Estimates, from a fitted model

Table. ML-estimated lattice constant a [Å].
PrO0.3F0.7PtS2 (P4/nmm, no. 129), 5.286
Ce2Re3N5 (P4/mnc, no. 128), 6.154
Hf11Si10 (I4/mmm, no. 139), 5.203
Ir2Pb2O7 pyrochlore, 9.89
Pm-3m Rb3TeF, 5.472
Rb2Cr15S19 (R-3c, no. 167), 8.01
I4/mmm CaCu1.6625Ni0.0875P2, 3.980
Al0.4Ge1.6W (I4/mmm, no. 139), 3.550
ErCu4Cd2 (I4/mmm, no. 139), 7.51
P4/nmm CeSb2W, 4.557
YbOs4Pt (F-43m, no. 216), 6.84
FeAlSi (P4/nmm, no. 129), 3.495
Fe1.13Ni2.87 (Fm-3m, no. 225), 3.979
Sm1.69Sr0.31PbO4 (I4/mmm, no. 139), 6.36
RbIn2Y4 (I4/mcm, no. 140), 8.14
Ir0.46Ru0.54 (Fm-3m, no. 225), 2.908